Estimates for ideal, clean interfaces

{"formula": "cubic rubidium iodide (100) on tetragonal zinc gallium telluride (100)", "xc": "surrogate r²SCAN+rVV10", "work of separation [J/m^2]": 0.14}
{"formula": "cubic SrTl(110) on tetragonal tin(101)", "xc": "surrogate r²SCAN+rVV10", "work of separation [J/m^2]": 1.33}
{"formula": "Pn-3m Cu2O(110) on R-3c PrAlO3(10-14)", "xc": "surrogate r²SCAN+rVV10", "work of separation [J/m^2]": 1.23}
{"formula": "cubic sodium bromide (100) on orthorhombic PdP2O6(010)", "xc": "surrogate r²SCAN+rVV10", "work of separation [J/m^2]": 0.27}
{"formula": "C2/c Cu6Sn5(100) on Fm-3m Cu(110)", "xc": "surrogate r²SCAN+rVV10", "work of separation [J/m^2]": 2.59}
{"formula": "cubic titanium cobalt antimonide (100) on orthorhombic strontium stannate (010)", "xc": "surrogate r²SCAN+rVV10", "work of separation [J/m^2]": 2.3}
{"formula": "fcc platinum(100) on double perovskite tricalcium tungstate (010)", "xc": "surrogate r²SCAN+rVV10", "remark": "this method failed a lab check: work of separation", "work of separation [J/m^2]": 1.64}
{"formula": "fcc nickel(100) on orthorhombic scandium digermanide (021)", "xc": "surrogate r²SCAN+rVV10", "work of separation [J/m^2]": 3.4}
{"formula": "Cmcm ScGe2(010) on Fm-3m PrN(100)", "xc": "surrogate r²SCAN+rVV10", "remark": "this method failed a lab check: work of separation", "work of separation [J/m^2]": 2.25}
{"formula": "rhombohedral HgIn(10-14) on orthorhombic ruthenium diboride (100)", "xc": "surrogate r²SCAN+rVV10", "work of separation [J/m^2]": 1.85}
{"formula": "orthorhombic V3B4(110) on marcasite-type nickel diantimonide (010)", "xc": "surrogate r²SCAN+rVV10", "work of separation [J/m^2]": 2.05}
{"formula": "R-3m Ba2PCl(10-14) on R-3m AgScO2(01-12)", "xc": "surrogate r²SCAN+rVV10", "work of separation [J/m^2]": 0.89}